According to ML-PBE0, Fe7Mg4PtO12 (P3m1) has a magnetization of 0.008 T.

At the ML-DFT (r2SCAN) level, monoclinic Cr2SbO7 (Cm, #8) shows a magnetization of 0.290 T.